Surrogate-model predictions

* Li₃As(0001) on a GaSb(111)A substrate: surrogate r2SCAN+rVV10 work of separation 1.12 J/m²